ML estimates for known or invented materials:

With ML-DFT-r2SCAN, we obtain for Hf3Ti9Sn6C8 [Pm] a ΔEf of -0.78 eV atom⁻¹.
With ML-DD-r2SCANH, we obtain for Be3B2N4 [Cmce] a predicted VBM–CBM gap of 5.23 eV.
Calculations on a substitutional In impurity at the Cd site in Cd2Sn2As3P [C2] with ML-r2SCAN+rVV10 with HSE06 band edges (remark: further charges may be stable) yield a (+1/0) donor level above the valence band of 0.53 eV.
With ML-DFT-r2SCAN, we obtain for TiCu5SnGeRh [Pnma] (remark: without LO-TO splitting) a top zone-centre optical mode of 273 1/cm.